Estimated by a model fitted to DFT

[ML-estimated HSE06] ferroelectric orthorhombic HfO2, interstitial N paired with Y at a site normally held by Hf at nearest-neighbour distance: binding energy at E_F = the conduction band's bottom = 0 eV
[ML-estimated HSE06] wurtzite AlN (space group P63mc), substitutional La on the Al site paired with substitutional Ga on the Al site at nearest-neighbour distance: binding energy (positive if they attract) (Ga_Al(0) + La_Al(+2) → Ga_Al–La_Al(+2)) = 0.05 eV
[ML-estimated HSE06] bixbyite Sc2O3, Mo on Sc's site next to Se on O's site: reaction energy gain for Mo_Sc(-2) + Se_O(0) → Mo_Sc–Se_O(-2) = 1.08 eV
[ML-estimated HSE06] diamond (C), substitutional sulfur on the carbon sublattice next to a nitrogen interstitial: Fermi-level-dependent binding energy at mid-gap = 3.43 eV
[surrogate HSE06] diamond cubic Si (space group Fd-3m), Ru on Si's site next to Ti on Si's site: energy gain upon Ru_Si(-1) + Ti_Si(0) → Ru_Si–Ti_Si(-1) = 0.5 eV
[ML-estimated HSE06] α-quartz SiO2 (space group P3221), calcium substituting for silicon paired with substitutional germanium on the silicon sublattice: fixed-charge binding energy for Ca_Si(+1) + Ge_Si(0) → Ca_Si–Ge_Si(+1) = 0.39 eV
[surrogate HSE06] zinc-blende AlAs, one N atom in place of a host As atom paired with Sb occupying one Al site at nearest-neighbour distance: Fermi-level-dependent binding energy at mid-gap = 0.52 eV
[estimated HSE06] bixbyite In2O3, Cu on In's site next to Se on O's site: binding energy evaluated at the host's own trapped hole's level = 2.8 eV
[estimated HSE06] zinc-blende ZnSe (space group F-43m), Br_Se-Zr_Zn pair: complex binding energy, Br_Se(+1) + Zr_Zn(0) → Br_Se–Zr_Zn(+1) = 0.34 eV
[surrogate HSE06] β-Ga2O3, phosphorus substituting for oxygen next to a V_O vacancy: neutral binding energy = 0.63 eV
[ML-predicted HSE06] 4H-SiC, Cl on C's site next to interstitial N: binding energy (positive if they attract) (Fermi level at the valence band's top) = -0.91 eV
[surrogate HSE06 hybrid DFT] Cu2O (space group Pn-3m), Br on O's site next to interstitial vanadium (V, which isn't a vacancy): Eb (positive = bound) for Fermi level in the middle of the gap = 0.77 eV
[ML-predicted HSE06] α-Al2O3, Ca replacing an Al atom paired with an Al atom at an interstitial site: binding energy of the pair in charge state -2 = 0.46 eV
[estimated HSE06] SiGe, ordered as zinc blende (the real alloy is random), gallium replacing a germanium atom next to an oxygen interstitial: reaction energy gain for Ga_Ge(-1) + O_i(0) → Ga_Ge–O_i(-1) = 0.12 eV
[estimated HSE06] 2H-WS2 (space group P63/mmc), Na at an interstitial site and Cl on the S sublattice side by side: defect-pair binding energy for Cl_S(+1) + Na_i(+1) → Cl_S–Na_i(+2) = -0.47 eV
[estimated HSE06] rhombohedral LaAlO3, Ga_Al-H_i complex: binding energy with pair and constituents neutral = 0.14 eV
[ML-HSE06] CuAu-type InGaAs2, Be atom occupying a Ga site beside B substituting for In, an ordered alloy: pair binding energy for a Fermi level at mid-gap = -0.11 eV
[ML-HSE06] anatase TiO2 (space group I41/amd), F on O's site next to Ta on Ti's site: charge-conserving binding energy for F_O(+1) + Ta_Ti(+1) → F_O–Ta_Ti(+2) = -0.26 eV
[ML-predicted HSE06] zinc-blende CdTe (space group F-43m), complex of Mo in place of one Cd atom and Sn substituting for Cd: binding energy associated with Mo_Cd(0) + Sn_Cd(0) → Mo_Cd–Sn_Cd(0) = 0.2 eV
[surrogate HSE06] cubic Y2O3, first-neighbour pair formed by one Zr atom in place of a host Y atom and substitutional Be on the Y site: binding energy (positive if they attract) (Fermi level at mid-gap) = 0.52 eV
[ML-predicted HSE06] baddeleyite (ZrO2), Si on the Zr sublattice in the first coordination shell of I at a site normally held by O: energy gain upon I_O(+3) + Si_Zr(+1) + h⁺ → I_O–Si_Zr(+5) = 1.4 eV
[surrogate HSE06] rutile SnO2, 1NN complex of Sc substituting for Sn with S occupying one O site: binding energy of the complex formed via S_O(0) + Sc_Sn(-1) → S_O–Sc_Sn(-1) = 0.13 eV
[estimated HSE06] InGaZnO4 (space group P2/m), nearest-neighbour pair of the Li interstitial and a single Hf atom replacing In, an ordered alloy: binding energy with the Fermi level at the conduction band's bottom = -0.23 eV
[surrogate HSE06] wurtzite ZnO, lutetium in place of one zinc atom paired with a chromium atom at an interstitial site: binding energy with pair and constituents neutral = 0.2 eV
[ML-estimated HSE06] wurtzite GaN, Cl on N's site next to La on Ga's site: stabilization energy of the pair in Cl_N(0) + La_Ga(0) → Cl_N–La_Ga(0) = 0.28 eV
[ML-HSE06] Hf0.5Zr0.5O2 in hafnia's polar orthorhombic form, with Hf and Zr in alternate (001) planes, P_Hf-N_i complex: binding energy (attraction positive) for P_Hf(+1) + N_i(-1) → P_Hf–N_i(0) = 1.34 eV
[estimated HSE06] CaF2 (space group Fm-3m), substitutional Sr on the Ca site with As substituting for Ca as its nearest neighbour: pair binding energy at total charge +2 = 0.25 eV
[ML-HSE06] hafnon (HfSiO4), Sc_Hf substitutional defect directly beside a single Fe atom replacing Hf: binding energy for Fe_Hf(0) + Sc_Hf(-1) → Fe_Hf–Sc_Hf(-1) = 0.09 eV
[ML-HSE06] ceria (CeO2), 1NN complex of Sr occupying one Ce site with N occupying one O site: stabilization energy of the pair in N_O(+5) + Sr_Ce(0) → N_O–Sr_Ce(+5) = 1.84 eV
[surrogate HSE06] zinc-blende GaAs, Ti on Ga's site next to W on Ga's site: Fermi-level-dependent binding energy at mid-gap = 0.17 eV
[ML-estimated HSE06] ZB InP, complex of a B atom occupying an In site and P on the In site: fixed-charge binding energy for B_In(0) + P_In(+2) → B_In–P_In(+2) = 0.02 eV
[ML-estimated HSE06] rock-salt MgO, first-neighbour pair formed by a single P atom replacing O and one Zr atom in place of a host Mg atom: charge-conserving binding energy for P_O(-1) + Zr_Mg(+1) → P_O–Zr_Mg(0) = 1.12 eV